The numbers that follow are not calculations or measurements: all are machine-learned estimates of what the specified method would give. Some random noise has been added.

In the case of TiN(001) on La-terminated X1 oxyorthosilicate-structured La2SiO5(010) with 3.2e14 Ti atoms per square centimetre where the two meet (remark: not checked against measurements), the relaxed interfacial work of separation from estimated r²SCAN is about 1.6 J m-2.
Within the estimated HSE06 approximation, the binding energy (positive if they attract) (between neutral defects) for Al on Ti's site next to interstitial Pd in rutile TiO2 (P42/mnm) takes the value about 3.26 eV.
Next is the Cl interstitial in the interfacial region of amorphous SnO2/Si(001) (remark: an idealized interface; a learned potential made the glass), where estimated r²SCAN puts the dopant segregation energy (best interface site relative to the semiconductor interior, negative if the interface is preferred) at -3.2 eV.
The estimated HSE06 data give the trapping energy (energy released when the neutral cluster binds one more neutral interstitial) for the defect in diamond-cubic Ge made by adding one Zr atom in an interstitial position to a vacancy decorated with three Si on adjacent substitutional sites as 3.35 eV.
The predicted segregation energy (minimum dopant energy over interface sites minus its energy within the semiconductor) for interstitial Ru at the buried interface of RhSi-covered Si(001) (remark: an idealized interface), using estimated r²SCAN, is about -3.1 eV.
With exchange and correlation described by estimated HSE06, the total binding energy for the vacancy-centred Ga2CV cluster in Ge (germanium) (remark: all defects neutral) is 1.26 eV.
For a system consisting of an adsorbed Li atom immediately neighbouring the C adatom in ML WSe2, the estimated HSE06 defect binding energy (pair and separate parts all uncharged, positive means bound) is about 2.9 eV.
